Surrogate-model predictions

Task: estimate the ML-estimated HSE06 result for the nearest-neighbour configuration of a single Al atom replacing Si and substitutional Ca on the C site in 4H-SiC [P63mc] (remark: shallow levels aren't counted).
Answer: E(-2/-3) − E_VBM 3.11 eV

Q: What does estimated HSE06 give for the As_Zn-V_S pair in cubic ZnS (remark: shallow levels aren't counted)?
A: The thermodynamic charge transition level (0/-1) from the valence band is 2.1 eV.

Q: What does ML-estimated HSE06 give for a complex of interstitial Be and interstitial H in α-GaN (remark: shallow levels aren't counted)?
A: The transition level above valence band (+3/+1) is 1.44 eV.

Task: estimate the ML-estimated HSE06 result for an interstitial Na atom immediately neighbouring Bi substituting for Si in diamond cubic Si [Fd-3m] (remark: shallow levels aren't counted).
Answer: +2/+1 charge-state transition energy above the VBM 0.78 eV

Task: estimate the ML-HSE06 result for the 1NN complex of the Lu-on-Al substitution with one Li atom in an interstitial position in α-Al2O3 (remark: shallow levels aren't counted).
Answer: +1/-1 thermodynamic level (from VBM) 7.21 eV

Task: estimate the ML-HSE06 result for a nearest-neighbor pair of a B_Ge substitution and Ag in place of one Ge atom in germanium (remark: shallow levels aren't counted).
Answer: 0/-1 level, VBM-referenced 0.11 eV

Q: What does estimated HSE06 give for substitutional Hf on the Si sublattice paired with a Te atom occupying an O site in α-quartz SiO2 [P3221] (remark: shallow levels aren't counted)?
A: The energy of the +4/+3 transition above the valence band top is 0.32 eV.

Task: estimate the surrogate HSE06 result for interstitial H next to interstitial N in bixbyite Y2O3 (remark: shallow levels aren't counted).
Answer: ε(-1/-2) referenced to the valence band edge 3.97 eV

Task: estimate the ML-HSE06 result for the nearest-neighbour configuration of Al at a site normally held by Hf and a vacancy left by a missing Hf atom in zircon-type HfSiO4 (remark: shallow levels aren't counted).
Answer: transition level above valence band (-3/-5) 2.69 eV

Q: What does surrogate HSE06 give for the Fe_Hf-V_Hf complex in Hf0.5Zr0.5O2 in hafnia's polar orthorhombic form, with Hf and Zr in alternate (001) planes (remark: shallow levels aren't counted)?
A: The transition level for 0/-1 relative to the VBM is 1.17 eV.

Task: estimate the ML-hybrid DFT (HSE06) result for vanadium in an interstitial position next to antisite Zr on the O sublattice in monoclinic ZrO2 [P21/c, No. 14] (remark: shallow levels aren't counted).
Answer: transition level above valence band (+2/+1) 3.57 eV

Q: What does estimated HSE06 give for tin on the indium site next to a N_i interstitial in zinc-blende InP (remark: shallow levels aren't counted)?
A: The energy of the +2/+1 transition above the valence band top is 0.14 eV.

Task: estimate the estimated HSE06 result for Zn occupying one Al site and an interstitial N atom on neighbouring sites in 2H-AlN (remark: shallow levels aren't counted).
Answer: position of the +1/0 level above the VBM 1.23 eV

Q: What does estimated HSE06 give for the F_O-La_Hf complex in baddeleyite-type HfO2 (remark: shallow levels aren't counted)?
A: The +1/0 charge-state transition energy above the VBM is 0.51 eV.

Task: estimate the ML-estimated HSE06 result for beryllium in place of one indium atom paired with a Sc_In substitution in bixbyite In2O3 [Ia-3] (remark: shallow levels aren't counted).
Answer: +2/+1 ionization level above the VBM 0.46 eV

Task: estimate the estimated HSE06 result for an interstitial C atom and the Li_Ga substitutional defect on neighbouring sites in zinc-blende GaP [F-43m] (remark: shallow levels aren't counted).
Answer: transition level above valence band (-1/-2) 1.52 eV

Q: What does ML-estimated HSE06 give for substitutional La on the Zn site and an empty Zn lattice site on neighbouring sites in zinc-blende ZnTe (remark: shallow levels aren't counted)?
A: The +1/0 level relative to the VBM is 0.13 eV.

Q: What does estimated HSE06 give for the Fe_Ga-Ti_Ga complex in monoclinic Ga2O3 (remark: shallow levels aren't counted)?
A: The (+2/+1) level measured from the valence band maximum is 0.35 eV.

Task: estimate the ML-predicted HSE06 result for the nearest-neighbour pair of Lu occupying one B site and an interstitial Fe atom in cubic BN (remark: shallow levels aren't counted).
Answer: +2/+1 charge-state transition energy above the VBM 1.76 eV

Q: What does estimated HSE06 give for a missing O atom beside Ag on the Mg site in rock-salt MgO (remark: shallow levels aren't counted)?
A: The thermodynamic charge transition level (+1/0) from the valence band is 3.06 eV.

Q: What does ML-estimated HSE06 give for Be on Sn's site next to Ga on Sn's site in rutile SnO2 [P42/mnm] (remark: shallow levels aren't counted)?
A: The ε(-1/-2) above the valence band maximum is 1.68 eV.

Task: estimate the ML-estimated HSE06 result for one Cu atom in an interstitial position and an interstitial N atom on neighbouring sites in B4 ZnO (remark: shallow levels aren't counted).
Answer: +1/0 ionization level above the VBM 1.48 eV

Task: estimate the surrogate HSE06 result for a complex of substitutional F on the O sublattice and Mg on the Ti site in rutile TiO2 [P42/mnm] (remark: shallow levels aren't counted).
Answer: ε(-1/-2) above the valence band maximum 3.19 eV

Task: estimate the ML-predicted HSE06 result for titanium on the zinc site next to a Co_i interstitial in zinc-blende ZnSe [F-43m] (remark: shallow levels aren't counted).
Answer: (+1/0) level measured from the valence band maximum 2.4 eV

Task: estimate the estimated HSE06 result for the Hf_Mo-K_Mo pair in bulk 2H-MoS2 (remark: shallow levels aren't counted).
Answer: thermodynamic -1/-2 level above the valence band 0.8 eV

Q: What does estimated HSE06 give for the nearest-neighbour pair of an interstitial K atom and an empty C lattice site in diamond (remark: shallow levels aren't counted)?
A: The +1/0 level relative to the VBM is 0.91 eV.

Q: What does ML-predicted HSE06 give for Fe on the In sublattice as a nearest neighbour of a single Ge atom replacing Ga in CuAu-I ordered InGaAs2 [P-4m2] (an ordered alloy) (remark: shallow levels aren't counted)?
A: The +1/0 ionization level above the VBM is 0.11 eV.

Q: What does ML-HSE06 give for molybdenum in place of one aluminum atom beside chlorine at an arsenic site in zinc-blende AlAs (remark: shallow levels aren't counted)?
A: The ε(+1/0) above the valence band maximum is 1.61 eV.

Q: What does ML-predicted HSE06 give for a nearest-neighbor pair of rhenium replacing a silicon atom and substitutional hafnium on the zirconium sublattice in zircon, ZrSiO4 (remark: shallow levels aren't counted)?
A: The transition level above valence band (-1/-2) is 5.9 eV.

Task: estimate the estimated HSE06 result for a nearest-neighbor pair of phosphorus at an oxygen site and a carbon atom occupying a scandium site in cubic Sc2O3 [Ia-3] (remark: shallow levels aren't counted).
Answer: transition level above valence band (+8/+6) 0.69 eV

Q: What does ML-estimated HSE06 give for one N atom in place of a host As atom with interstitial Cr as its nearest neighbour in zinc-blende GaAs (remark: shallow levels aren't counted)?
A: The transition level above valence band (+2/+1) is 0.02 eV.

Task: estimate the ML-predicted HSE06 result for Mg on Ge's site next to a vacancy of Si in zinc-blende SiGe (an ordered alloy) (remark: shallow levels aren't counted).
Answer: transition level above valence band (-2/-3) 1.06 eV